Estimates for ideal, clean interfaces

Task: estimate the estimated r²SCAN+rVV10 result for P213 RhSi(111) on P-3m1 Sb2Te(0001).
Answer: work of separation 1.8 J/m²

Q: What does estimated r²SCAN+rVV10 give for a Ba3GeO(010)/GdAlO3(001) junction?
A: The work of separation is 0.9 J/m².

Q: What does estimated r²SCAN+rVV10 give for a NiSb(10-10)/La3TaO7(100) junction (remark: this method failed a lab check: work of separation)?
A: The work of separation is 0.6 J/m².

Q: What does estimated r²SCAN+rVV10 give for Fm-3m Pd(100) on P-421m AgYTe2(100) (remark: this method failed a lab check: work of separation)?
A: The work of separation is 2.4 J/m².

Q: What does estimated r²SCAN+rVV10 give for Bi(0001) on YTaO4(−111) (M′-fergusonite structure) (remark: this method failed a lab check: a work of adhesion's change between two substrates)?
A: The work of separation is 0.3 J/m².

Task: estimate the estimated r²SCAN+rVV10 result for an YRh2(110)/ScAs(100) junction.
Answer: work of separation 2.4 J/m²

Task: estimate the estimated r²SCAN+rVV10 result for a ScPt3(100)/Ir3Ge7(100) junction.
Answer: work of separation 3.3 J/m²

Q: What does estimated r²SCAN+rVV10 give for a Pm(0001)/TiPtSn(110) junction (remark: this method failed a lab check: work of separation)?
A: The work of separation is 2.9 J/m².

Task: estimate the estimated r²SCAN+rVV10 result for I4/mmm Pt2Si(101) on P6/mmm AlB2(10-11).
Answer: work of separation 2.5 J/m²

Task: estimate the estimated r²SCAN+rVV10 result for P4/nmm BaHBr(001) on Fm-3m PbSe(111).
Answer: work of separation 0.2 J/m²

Q: What does estimated r²SCAN+rVV10 give for a Mg(10-11)/Ti3AlN(110) junction?
A: The work of separation is 2.4 J/m².

Q: What does estimated r²SCAN+rVV10 give for a ThGe(100)/MgGeAs2(110) junction (remark: this method failed a lab check: work of separation)?
A: The work of separation is 1.2 J/m².

Task: estimate the estimated r²SCAN+rVV10 result for a Sr2NI(10-14)/BaSb2O6(11-20) junction.
Answer: work of separation 0.8 J/m²

Task: estimate the estimated r²SCAN+rVV10 result for a ScSb(100)/ZnF2(100) junction (remark: this method failed a lab check: work of separation).
Answer: work of separation 0.9 J/m²

Task: estimate the estimated r²SCAN+rVV10 result for a LaCd(110)/Rh(100) junction.
Answer: work of separation 4.1 J/m²

Q: What does estimated r²SCAN+rVV10 give for a TaB2(10-11)/Ti2N(110) junction?
A: The work of separation is 3.7 J/m².

Task: estimate the estimated r²SCAN+rVV10 result for a LiB3O5(100)/MgTe2(110) junction.
Answer: work of separation 0.7 J/m²

Q: What does estimated r²SCAN+rVV10 give for a CuGaO2(01-12)/Ba3P4(010) junction?
A: The work of separation is 0.9 J/m².

Task: estimate the estimated r²SCAN+rVV10 result for a V3Sn(100)/SrRuO3(010) junction.
Answer: work of separation 4.4 J/m²

Task: estimate the estimated r²SCAN+rVV10 result for P-4m2 InGaP2(001) [zincblende (100)] on Fm-3m Li2Te(111).
Answer: work of separation 0.7 J/m²

Task: estimate the estimated r²SCAN+rVV10 result for a Ti2AlN(0001)/Th(100) junction.
Answer: work of separation 3.1 J/m²

Q: What does estimated r²SCAN+rVV10 give for a TaGe2(0001)/BeS(110) junction (remark: this method failed a lab check: work of separation)?
A: The work of separation is 0.7 J/m².

Task: estimate the estimated r²SCAN+rVV10 result for a Ru(0001)/Fe4N(110) junction.
Answer: work of separation 4.7 J/m²

Task: estimate the estimated r²SCAN+rVV10 result for a VN(100)/Ti3Ge(110) junction.
Answer: work of separation 2.7 J/m²